Crystal & Symmetry & Method & Largest principal plasma frequency [eV] \\
\hline
MgNbPt6 & P4/mmm & ML-r²SCAN & 3.51 \\
Ba2RhZnN & P4/mmm & ML-r2SCAN+rVV10 & 4.71 \\
Hf4Mg7Si2 & Pbam & ML-r²SCAN & 3.07 \\
NiAu3Sb8 & R-3 & ML-r2SCAN+rVV10 & 4.26 \\
LaMgSi & P4/nmm & ML-r²SCAN & 2.37 \\
Pa2YGa2 & P4/mbm & ML-r²SCAN & 2.53 \\
NbNi2Se6 & C2/m & ML-r2SCAN+rVV10 & 2.88 \\
Mg2Cu3Ga & Cmmm & ML-r²SCAN & 7.50 \\
Zn3Pt2Ga7 & C2/c & ML-r²SCAN & 5.59 \\
Sc3IrPd2Al3 & P1 & ML-r²SCAN & 3.95 \\
Ba2Ag4Zn3Al & P-4m2 & ML-r²SCAN & 4.40 \\
InTeSe3 & C2/m & ML-r2SCAN+rVV10 & 1.64 \\